Machine-learning estimates, not calculations

Formula	Method	Work of separation [J/m²]
BaZnOS(110) (Cmcm) deposited on KZnF3(100) (Pm-3m)	ML-r2SCAN+rVV10	1.13